Rough figures, taken from calculations and perturbed at random

| formula | symmetry | system | method | binding energy (positive if they attract) (C_O(+2) + Ta_Hf(+1) → C_O–Ta_Hf(+3)) [eV] |
|---|---|---|---|---|
| HfO2 | Pca21 | C on O's site next to Ta on Hf's site | approximate HSE06 | 0.28 |